Estimated by a model fitted to DFT

At the ML-r²SCAN+rVV10 level, YP(100) [Fm3̄m]/MnGa(001) [P4/mmm] shows an interface separation energy of 2.5 J/m².

At the ML-r²SCAN+rVV10 level, Pd₅B₂(201) [C2/c]/V₈N(100) [P4₂/mnm] shows an interface separation energy of 4.8 J/m².

At the ML-r²SCAN+rVV10 level, LaGa₂(0001) [P6/mmm]/Gd₂BiO₂(001) [I4/mmm] shows an interface separation energy of 2.5 J/m².

According to ML-r²SCAN+rVV10, Ir(111) [Fm3̄m]/Be(101̄1) [P6₃/mmc] has an interface separation energy of 5.3 J/m².

According to ML-r²SCAN+rVV10, Fm-3m RbI(110) on Ia-3 Lu2O3(110) has an interface separation energy of 0.5 J/m².

At the ML-r²SCAN+rVV10 level, BaS₃(100) [P4̄2₁m]/SrIn₂P₂(0001) [P6₃/mmc] shows an interface separation energy of 1.6 J/m².

At the ML-r²SCAN+rVV10 level, CaSO₄(100) [Cmcm]/KAuO₂(001) [Pmmm] shows an interface separation energy of 0.4 J/m².

At the ML-r²SCAN+rVV10 level, Im-3m Fe(100) on Fm-3m Co2MnGe(111) shows an interface separation energy of 4.9 J/m².

At the ML-r²SCAN+rVV10 level, TiSi₂(010) [Cmcm]/ScAl₃(100) [Pm3̄m] shows an interface separation energy of 2.9 J/m².

According to ML-r²SCAN+rVV10, BaF₂(110) [Fm3̄m]/YF₃(101) [Pnma] has an interface separation energy of 0.5 J/m².

At the ML-r²SCAN+rVV10 level, PdCoO₂(011̄2) [R3̄m]/KCuO₂(110) [Cmcm] (remark: this method failed a lab check: work of separation) shows an interface separation energy of 0.5 J/m².

According to ML-r²SCAN+rVV10, ScPd₃(100) [Pm3̄m]/BiInO₃(100) [Pna2₁] (remark: this method failed a lab check: work of separation) has an interface separation energy of 2.4 J/m².